# Properties predicted by machine learning (not first-principles results)

| Crystal | Symmetry | Theory | ΔHf [eV/atom] |
|---|---|---|---|
| Ni5BaP2 | No. 71 | ML-DFT-r2SCAN | -0.52 |
| SnRhTa | No. 11 | ML-DFT-r2SCAN | -0.37 |
| Ga2La4SbP | No. 38 | ML-DFT-r2SCAN | -1.14 |
| Cs5Rb3F8 | No. 166 | ML-DFT-r2SCAN | -2.87 |